cubic LaS (100) deposited on cubic TiRu (100) / ML-r2SCAN+rVV10 (remark: this method failed a lab check) / ideal work of separation (W_sep) 2.5 J/m2
amorphous Ga75H15Ca10 at 2.195 g/cm³ / ML-DFT-r2SCAN (remark: a learned potential made the glass) / zero-frequency dielectric constant 18
amorphous Mg₂₀.₈Al₇.₉Si₇.₁Ti₅.₈O₅₈.₄ / ML-DFT-r2SCAN (remark: a learned potential made the glass) / estimated E_gap (incl. tail states) 3.5 eV
ScAlSi (space group P6̄2m), point defect V_{Si}⁰, Si-rich chemical potentials / ML-DFT-r2SCAN / formation enthalpy 1.3 eV
ordered MgSe₀.₆S₀.₄ (space group Cmc2₁), point defect S_{Mg} / ML-DFT-HSE06 (remark: further charges may be stable) / charge-state transition level (+/0) referenced to the VBM 0.9 eV
Ge₀.₇₁₈₇₅Si₀.₂₈₁₂₅/Al₀.₆₈₇₅Ga₀.₃₁₂₅As₀.₆₂₅Sb₀.₃₇₅ interface, (001) orientation, at the in-plane lattice constant of InP / ML-HSE06+SOC (remark: this method failed a lab check) / band offset VBM(Si₀.₂₈₁₂₅Ge₀.₇₁₈₇₅) − VBM(Al₀.₆₈₇₅Ga₀.₃₁₂₅As₀.₆₂₅Sb₀.₃₇₅) 0.5 eV
SrThO3 (space group P-6m2) / ML-DD-r2SCANH with spin-orbit coupling / estimated E_g 5.7 eV
crystalline Ta3ZnN4 on amorphous ZrO2 / ML-DFT-r2SCAN (remark: a learned potential made the glass) / ideal work of separation with unrelaxed surfaces 1.4 J/m2